ML estimates for possibly hypothetical materials (not calculations).

| formula | symmetry | method | birefringence |
|---|---|---|---|
| Cs2GeI2Cl2 | I4/mmm | ML-hybrid DFT (HSE06) | 0.294 |
| MgCd2S3 | Cmc21 | ML-DFT (r2SCAN) | 0.014 |
| Mg<sub>4</sub>P<sub>6</sub>N<sub>12</sub>Se | P-1 | ML-hybrid DFT (HSE06) | 0.031 |
| Ra<sub>3</sub>Cr<sub>2</sub>HfO<sub>9</sub> | C2 | ML-r2SCAN+U and HSE06 | 0.189 |
| Bi<sub>4</sub>CaO<sub>9</sub> | P3<sub>1</sub>12 | ML-r2SCAN, of the electrons alone, at long wavelengths | 0.086 |
| Na<sub>2</sub>GeBr<sub>2</sub>Cl<sub>2</sub> | I4/mmm | ML-hybrid DFT (HSE06) | 0.210 |
| Rb<sub>5</sub>AuO<sub>2</sub>Te | I4/m | ML-hybrid DFT (HSE06) | 0.099 |
| CaSnBr<sub>6</sub> | Pmma | ML-hybrid DFT (HSE06) | 0.104 |
| SrCuAs<sub>2</sub>O<sub>7</sub> | P2<sub>1</sub>/c | ML-r2SCAN and HSE06 | 0.055 |
| MgAl2SiO6 | P-3 | ML-hybrid DFT (HSE06) | 0.017 |
| Rb<sub>4</sub>HCl<sub>3</sub>O<sub>13</sub> | Pnma | ML-DFT (r2SCAN) | 0.007 |
| SrCoTaN3 | Cc | ML-HSE06, of the electrons alone, at long wavelengths | 0.212 |
| Li<sub>4</sub>Mg<sub>5</sub>Ag<sub>6</sub>F<sub>20</sub> | C2 | ML-DFT (r2SCAN) | 0.020 |
| LaLuS<sub>3</sub> | R3m | ML-r2SCAN, of the electrons alone, at long wavelengths | 0.043 |
| Mg<sub>3</sub>CoCl<sub>8</sub> | R-3m | ML-hybrid DFT (HSE06) | 0.108 |
| C<sub>16</sub>H<sub>13</sub>N<sub>3</sub>O<sub>2</sub> | P-1 | ML-hybrid DFT (HSE06) | 0.397 |
| Sr<sub>2</sub>Mn(OH)<sub>6</sub> | Pnma | ML-hybrid DFT (HSE06) | 0.015 |
| MnMoO<sub>4</sub> | Cmcm | ML-hybrid DFT (HSE06) | 0.058 |
| Sr<sub>3</sub>MgO<sub>4</sub> | P2/m | ML-DFT (r2SCAN) | 0.017 |
| BaGd<sub>4</sub>Ce<sub>4</sub>O<sub>15</sub> | P-6m2 | ML-r2SCAN, of the electrons alone, at long wavelengths | 0.021 |
| Mg<sub>2</sub>Si<sub>2</sub>C<sub>3</sub> | I-4m2 | ML-r2SCAN, of the electrons alone, at long wavelengths | 0.104 |
| TaVO4 | C2/m | ML-r2SCAN+U and HSE06 | 0.089 |
| Ra3MoO6 | P21/c | ML-DFT (r2SCAN) | 0.024 |
| Rb<sub>2</sub>Ba<sub>3</sub>Ni<sub>2</sub>Sb<sub>2</sub>S<sub>10</sub> | C2/m | ML-hybrid DFT (HSE06) | 0.282 |